Machine-learning estimates for possibly hypothetical materials (not first-principles results):

## AuPO4 (space group I-4)
ML-r²SCAN results
me* in the ab plane: 4 m_e

## Re2NiSr3O9 (space group P-3m1)
ML-r²SCAN+U results
me* in the ab plane: 2.1 m_e

## molybdenum(VI) sulfide (MoS3) (space group P63/mcm)
ML-r²SCAN results
me* in the ab plane: 0.8 m_e

## Sc2Sr3O5Se (space group P4/mmm)
ML-r²SCAN results
me* in the ab plane: 0.5 m_e

## SnCd3Cl8 (space group I4/mmm)
ML-r²SCAN+rVV10 results
me* in the ab plane: 0.5 m_e

## NaB6C6N12H30I (space group R-3)
ML-r²SCAN+rVV10 results
me* in the ab plane: 1.3 m_e

## AgVSe2O8 (space group R-3)
ML-r²SCAN+U results
me* in the ab plane: 5 m_e

## Cu2PrRa2TlO7 (space group P4/mmm)
ML-r²SCAN results
me* in the ab plane: 0.6 m_e